We used a machine-learned model to estimate what the named method would give for every value below; these are not calculations or measurements. Some random noise has been added.

Within the ML-predicted r2SCAN approximation, the segregation energy per atom (most stable interface position minus a position inside the semiconductor) for a single Bi atom replacing Si at the buried interface of LaGa2-covered Si(001) (remark: an idealized interface) takes the value about -1.4 eV.
The ML-predicted r2SCAN interface segregation energy (referenced to the dopant inside the semiconductor, negative if the best interface site attracts it) for a single Al atom replacing Si at the interface of Si(110) with an overlayer of RhSi (remark: an idealized interface) is -1.6 eV.
This section concerns the Au interstitial where ScGe (CrB type) meets Si(110) (remark: an idealized interface), whose dopant segregation energy in ML-predicted r2SCAN is -3.2 eV.
The segregation energy per dopant atom that ML-predicted r2SCAN assigns to GdSi2 on Ge(001) with the Pt_i defect at the interface (remark: an idealized interface) is -4.1 eV.
Entry for one P atom in place of a host Si atom at the ZrSi2/Si(110) interface (remark: an idealized interface): ML-predicted r2SCAN interface segregation energy (referenced to the dopant inside the semiconductor, negative if the best interface site attracts it) = about -1.1 eV.
The value we adopt for the ML-predicted r2SCAN dopant segregation energy (best interface site relative to the semiconductor interior, negative if the interface is preferred) of the Ga/Si(111) interface with the Ge_Si substitutional defect (remark: an idealized interface) is -0.2 eV.
The table lists the ML-predicted r2SCAN segregation energy (dopant energy at the best interface site minus that inside the semiconductor) for Sb substituting for Si at the interface that Si(111) forms with Ta5Si3 (relaxed from COD 1528331) (remark: an idealized interface) as -0.19 eV.
System: Sn occupying one Ge site where NiSi meets Ge(111) (remark: an idealized interface); functional: ML-predicted r2SCAN; bulk-to-interface transfer energy (dopant energy at the best interface site minus that in the semiconductor): -0.6 eV.
The ML-predicted r2SCAN prediction for the interfacial dopant segregation energy of amorphous Sc0.9Hf0.1O1.55 on Si(001) with a single N atom replacing Si at the interface (remark: an idealized interface; a learned potential made the glass) is -2.1 eV.
For an interstitial Cu atom at the interface that Si(001) forms with BaSi (remark: an idealized interface), the ML-predicted r2SCAN best-site segregation energy is about -1.6 eV.
For reference, the ML-predicted r2SCAN segregation energy (dopant energy at the best interface site minus that inside the semiconductor) for an extra N atom between lattice sites at the boundary between Si(001) and a film of LaCu2 (remark: an idealized interface) is -1.8 eV.
For one Sn atom in place of a host Ge atom placed at the Cu-on-Ge(110) interface (remark: an idealized interface), the segregation energy expected from ML-predicted r2SCAN is -0.6 eV.
Going by ML-predicted r2SCAN, the segregation energy (final minus initial energy as the dopant leaves the semiconductor interior for the best interface site) for Al occupying one Si site at an interface site in the Ta2Ni (relaxed from COD 1524530)/Si(111) stack (remark: an idealized interface) should be -1.6 eV.
The ML-predicted r2SCAN result for the segregation energy per atom (most stable interface position minus a position inside the semiconductor) of P on a host lattice site at an interface site in the Pd5B2/Si(001) stack (remark: an idealized interface) is about -0.99 eV.
For a system consisting of the Ga_Si substitutional defect at the interface that Si(110) forms with TaC (remark: an idealized interface), the ML-predicted r2SCAN energy of segregation (dopant at the optimal interface site minus dopant in the semiconductor) is -0.4 eV.
Question: For an interface between Ni3Ge and SiGe(001) containing the Zn interstitial (remark: an idealized interface), what is the interfacial segregation energy (energy at the preferred interface site, taking the semiconductor interior as zero) in ML-predicted r2SCAN? Answer: about -2.45 eV.
